Estimates for ideal, clean interfaces

AlTi4N3(0001) [P63/mmc]/Ti2InN(0001) [P63/mmc] junction by ML-predicted r²SCAN+rVV10 => interface separation energy 5.2 J/m²
SrMnO3(110) [Pm-3m]/YNiSb(110) [F-43m] junction by ML-predicted r²SCAN+rVV10 => interface separation energy 2.2 J/m²
Mo(100) [Im-3m]/NdGa2(10-11) [P6/mmm] junction by ML-predicted r²SCAN+rVV10 => interface separation energy 3.6 J/m²
HgCdTe2(100) [P-4m2] [zincblende (110)]/CaIr2P2(10-10) [P3221] junction by ML-predicted r²SCAN+rVV10 => interface separation energy 1 J/m²
Mo2N(100) [I41/amd]/SrUO4(01-12) [R-3m] junction by ML-predicted r²SCAN+rVV10 (remark: this method failed a lab check: work of separation) => interface separation energy 1.9 J/m²
Rh(111)/TiB(210) interface by ML-predicted r²SCAN+rVV10 (remark: this method has passed no lab check, and failed one on pairs that react) => work of interfacial separation per unit area 5.4 J/m²
ZrTe(10-11) [P-6m2]/ScTaO4(110) [P2/c] junction by ML-predicted r²SCAN+rVV10 (remark: this method failed a lab check: work of separation) => interface separation energy 1.7 J/m²
Fm-3m Pd(111) on P63/mmc Ti(0001) by ML-predicted r²SCAN+rVV10 => interface separation energy 5.7 J/m²